Neural-network predictions for real and hypothetical materials (not calculations):

[ML-r2SCAN+rVV10] a-Ga55Ge38As7 (remark: a learned potential made the glass): modulus of elasticity = 75 GPa
[ML-r2SCAN meta-GGA] tetragonal FeCo14Ge (space group #123), (115) slab: vacuum work function = 4.93 eV
[an ML model of a dielectric-dependent hybrid + spin-orbit coupling] Ba0.5Sr0.5TiO3/PbTiO3 heterostructure, coherently strained to (001)-oriented LaGaO3 (remark: this method failed a lab check): valence-band edge of Ba0.5Sr0.5TiO3 above that of PbTiO3 = -0.94 eV
[ML-r2SCAN meta-GGA] orthorhombic KAs (space group #71), (011) slab: IP = 2.25 eV
[ML-r2SCAN meta-GGA] cubic Be4PoTe3 (space group #215), (211) slab: IP = 5.29 eV
[ML-r2SCAN meta-GGA] cubic BaAu2 (space group #227), (111) slab: vacuum work function = 2.26 eV
[ML-HSE06 hybrid DFT] triclinic AcPdCaP2 (space group #2): predicted band gap = 0.25 eV
[ML-r2SCAN meta-GGA] amorphous Ta47Ni43Al10 oxide (remark: a learned potential made the glass): static relative permittivity ε_r = 15.3
[ML-r2SCAN+rVV10] a-Al0.62Si0.25Hf0.13O0.917N0.516 (remark: a learned potential made the glass): formation energy = -2.48 eV/atom
[ML-HSE06 + spin-orbit coupling] In0.25Ga0.75As0.125Sb0.875/In0.125Al0.875As0.1875Sb0.8125 heterostructure, coherently strained to (001)-oriented GaSb (remark: this method failed a lab check): conduction-band edge of In0.125Al0.875As0.1875Sb0.8125 above that of In0.25Ga0.75As0.125Sb0.875 = 0.67 eV
[ML-r2SCAN meta-GGA] cubic LiBC (space group #216), at 300 K: isotope-pure lattice thermal conductivity (LTC) = 84 W/(m K)
[ML-r2SCAN meta-GGA] NaBaTiNbO6 (space group C2/m): high-frequency dielectric constant = 5.28
[ML-HSE06 with spin-orbit coupling where it matters, averaged at 300 K, over all directions] cubic Ca15RuO16 (space group #229): average hole effective mass (HSE06) = 10.4 m₀
[ML-r2SCAN with HSE06 band edges] monoclinic GdWN3 (space group #15), V_N defect, in the growth that favours it most (remark: further charges may be stable): defect formation energy E^f for a mid-gap Fermi level = 1.18 eV
[ML-HSE06 + spin-orbit coupling] AlN/In0.125Al0.5625Ga0.3125N heterostructure, coherently strained to (0001)-oriented GaN (remark: this method failed a lab check): conduction-band edge of In0.125Al0.5625Ga0.3125N above that of AlN = -1.15 eV
[ML-r2SCAN+rVV10 with HSE06 band edges] monoclinic MgZrIn2CuS5 (space group #5), S_Cu defect, in the growth that favours it most (remark: further charges may be stable): defect formation energy E^f for a mid-gap Fermi level = 1.53 eV
[ML-HSE06 hybrid DFT] tetragonal SrGaAlS4 (space group #125), Co_Ga defect (remark: further charges may be stable): ε(0/1-) − E_v = 1.25 eV
[ML-r2SCAN+rVV10 with HSE06 band edges] tetragonal CdAl2Te4 (space group #82), Al_i defect, in the growth that favours it most (remark: further charges may be stable): defect formation energy E^f for a mid-gap Fermi level = 2.06 eV
[ML-r2SCAN meta-GGA] a-As18Sb46Se36 (remark: a learned potential made the glass): static relative permittivity ε_r = 31.4
[ML-DFT (PBEsol)] triclinic Y4Sc11O21 (space group #2): formation energy per atom = -3.54 eV/atom
[ML-r2SCAN meta-GGA] monoclinic Ba3Be3GeO8 (space group #9): valence-band hole effective mass = 7.4 m₀
[ML-r2SCAN with HSE06's shift] a-Zn24Te16Se60 (remark: a learned potential made the glass; this method failed a lab check): predicted E_Tauc = 1.12 eV
[ML-HSE06 hybrid DFT] triclinic Al3SiCP3 (space group #2): high-frequency dielectric constant = 7.95
[ML-HSE06 hybrid DFT] monoclinic Sr2As3O8 (space group #12): high-frequency dielectric constant = 3.43
[ML-r2SCAN meta-GGA] monoclinic CuGaO(AsO4) (space group #14), (10-2) slab, from the bulk band edges: IP = 7.31 eV
[ML-r2SCAN with hybrid band edges] Si/amorphous B0.6Ti0.4O1.46N0.16 interface (remark: a learned potential made the glass; this method failed a lab check): conduction-band edge of B0.6Ti0.4O1.46N0.16 above that of Si = 0.76 eV
[ML-r2SCAN+rVV10 with HSE06 band edges] Fm-3m NaBr(110) on R-3 Ba2BiSbO6(10-14): valence-band edge of NaBr above that of Ba2BiSbO6 = -1.50 eV
[ML-r2SCAN meta-GGA] hexagonal ZnTi4Te3 (space group #194), (10-10) slab: ΔE_F* (r2SCAN) = -2.55 eV
[ML-RPBE] tetragonal Cu2ZnSrTe4 (space group #121), (001) slab: CO adsorption energy using the revised PBE functional of Hammer, Hansen and Nørskov = -0.29 eV
[ML-r2SCAN+rVV10 with HSE06 band edges] MgO(100) on LaOF(101), coincidence cell 2: valence-band edge of MgO above that of LaOF = 0.52 eV
[ML-HSE06 hybrid DFT] monoclinic Sc2MoO6 (space group #15), (100) slab, from the bulk band edges: IP = 7.92 eV
[ML-HSE06, on the structure from r2SCAN] monoclinic SiAsVO6 (space group #8): high-frequency dielectric constant = 3.21